Formula; Space group; Functional; Real part ε1 of the complex permittivity for 633 nm light
TiNi6Mg; P4/mmm; ML-DFT (r2SCAN); -10
BaMgZnAg2; I-4m2; ML-DFT (r2SCAN); -15
Fe18Ni3Ir2Pd; P-1; ML-DFT (r2SCAN); -4
La2Pt3Si4Ge; P-4m2; ML-DFT (r2SCAN); 1
Co2NbRh; P4/mmm; ML-DFT (r2SCAN); 14
CaZn2Al; Cmcm; ML-DFT (r2SCAN); -4
CeRuGe3; I4mm; ML-DFT (r2SCAN); 2
Ag7Ga5; C2/m; ML-DFT (r2SCAN); -23